* largely disordered Zr3Pt deposited on Al2O3: ML-DFT (r2SCAN) (remark: a learned potential made the glass; this method failed a lab check) effective gate work function φm,eff 3.66 eV
* CdSe (0001) contacted by Hf5Ge3: ML-DFT (r2SCAN) interfacial energy σ -0.28 J/m²
* amorphous As42Nb58: ML-r2SCAN+rVV10 (remark: a learned potential made the glass) Young's modulus E 126 GPa
* Cs3Li2GeAs3S9 (Imm2, orthorhombic): ML-hybrid DFT (HSE06) electronic contribution to the dielectric constant 4.01